{"formula": "Ru(0001)/K2PtCl6(111) interface", "xc": "ML-r2SCAN+rVV10", "remark": "this method failed a lab check", "work of separation W_sep [J/m²]": 1.03}
{"formula": "orthorhombic Mg2CdSe2Te (110)", "sg": "Cmc21", "xc": "ML-DFT (r2SCAN)", "surface energy [J/m²]": 0.37}
{"formula": "NiAs(10-10) on ZrCl2(0001)", "xc": "ML-r2SCAN+rVV10 with HSE06 band edges", "remark": "this method failed a lab check", "Schottky barrier Φn [eV]": 1.25}
{"formula": "RhTe2/monolayer WSSe (S side down) contact", "xc": "ML-r2SCAN+rVV10", "work of separation without relaxation [J/m²]": 0.31}
{"formula": "tetragonal BaIrCo2Ge", "sg": "I4mm", "xc": "ML-DFT (r2SCAN)", "predicted band gap [eV]": 0.00}
{"formula": "amorphous SiAlBON (23.6 at.% Si, 11 at.% Al, 3.4 at.% B, 48.3 at.% O and 13.6 at.% N)", "xc": "ML-r2SCAN+rVV10", "remark": "a learned potential made the glass", "mass per unit volume [g/cm^3]": 2.58}
{"formula": "MgGa2 on diamond(001)", "xc": "ML-r2SCAN with HSE06 band edges", "remark": "this method failed a lab check", "Schottky barrier Φn [eV]": 4.55}
{"formula": "AlxGa1−xAs (x = 0.6875)/Si0.5Ge0.4375Sn0.0625 heterojunction, pseudomorphic on GaAs(001)", "xc": "ML-HSE06 with spin–orbit coupling", "remark": "this method failed a lab check", "ΔEc (second layer relative to the first layer) [eV]": -0.30}